Compound  Space group  Case  Method  Remark  (0/-1) level relative to the valence band maximum [eV]
orthorhombic CdP2  -  point defect Si_P  ML-HSE  further charges may be stable  0.67
Se2 W1  P6_3/mmc  point defect V_Se  ML-HSE  further charges may be stable  1.16
HfZrSeS5  Pm  Ge on S's site  ML-DD-RSH-CAM  further charges may be stable  1.36
Bi1 Ho1 Pd1  F-43m  point defect Pb_Bi  ML-HSE  further charges may be stable; 4f levels left out  0.01
Sr3Al2As4  C2/c  Sr vacancy  ML-HSE  further charges may be stable  0.02
Li1 Na3 O6 Te1 Zn1  C2  point defect V_Na  ML-r2SCAN with HSE06 band edges  further charges may be stable  1.27
C1 Si1  P6_3mc  point defect B_Si  ML-r2SCAN with HSE06 band edges  further charges may be stable  0.32
Ag12 Cu18 Nb5 S40 V5  P2_1  point defect Nb_Cu  ML-HSE  further charges may be stable  1.58
Ca1 O1 S1 Zn1  Cmc2_1  point defect Th_Zn  ML-r2SCAN with HSE06 band edges  further charges may be stable  3.76
Gd1 O9 Ta3  Pnma  point defect W_Ta  ML-DD-RSH-CAM  further charges may be stable  4.11
Mg1 N2 Zr1  I4_1/amd  point defect Mo_Zr  ML-HSE  further charges may be stable  1.67
In2Zr3OF12  R-3m  Zr on F's site  ML-r2SCAN with HSE06 band edges  further charges may be stable  2.57